Task: estimate the ML-r2SCAN meta-GGA result for a (213)-oriented surface of B2Fe4PdSi (I4/mcm).
Answer: r2SCAN-calculated nitrogen adsorption energy ΔE_N -0.81 eV

Q: What does an ML model of the study of adsorption in HSE06 (starting from r²SCAN's structures) give for a (011)-oriented surface of GaMgS4Sc (Pnma)?
A: The S adsorption energy (HSE06) is 0.44 eV.

Task: estimate the ML model of the study of adsorption in HSE06+D4 (starting from r²SCAN's structures) result for a (001)-oriented surface of Bi2Sb2Sr5 (Cmce).
Answer: adsorption energy of sulfur from HSE06 with the D4 dispersion correction -1.59 eV

Task: estimate the ML model of the study of adsorption in HSE06+D4 (starting from r²SCAN's structures) result for a (10-11)-oriented surface of Co2Cu5Ni (R-3m).
Answer: adsorption energy of oxygen from HSE06 with the D4 dispersion correction 0.21 eV

Q: What does ML-RPBE give for a (10-14)-oriented surface of CuHfN2 (R-3m)?
A: The RPBE-calculated hydrogen adsorption energy ΔE_H* is -0.96 eV.

Q: What does ML-BEEF-vdW, on RPBE's structures give for the (001) surface of Zr2Ti2Co2Mn5 (P2/m)?
A: The energy of adsorption E_ad of chlorine at the BEEF-vdW level is -2.45 eV.

Task: estimate the ML model of the study of adsorption in HSE06 (starting from r²SCAN's structures) result for a (100)-oriented surface of BHoO3 (Pnma).
Answer: adsorption energy E_ads of H2O calculated with the HSE06 hybrid functional -0.86 eV

Q: What does ML-RPBE give for a (131)-oriented surface of Ga2LaNi (Cmmm)?
A: The DFT-RPBE CO adsorption energy is -1.41 eV.

Task: estimate the ML-RPBE result for a (041)-oriented surface of AgMg2Sr (Cmcm).
Answer: RPBE-calculated hydrogen adsorption energy ΔE_H* -0.30 eV

Q: What does ML-RPBE give for a (001)-oriented surface of N2TiY (Pmmn)?
A: The DFT-RPBE CO adsorption energy is -1.02 eV.

Q: What does ML-RPBE give for a (101)-oriented surface of Al2B6Pr4Si3V2 (Pmm2)?
A: The RPBE-calculated nitrogen adsorption energy ΔE_N* is -1.55 eV.

Task: estimate the ML model of the study of adsorption in HSE06 (starting from r²SCAN's structures) result for a (100)-oriented surface of BaLa2Se4 (I-42d).
Answer: H adsorption energy (HSE06) 1.16 eV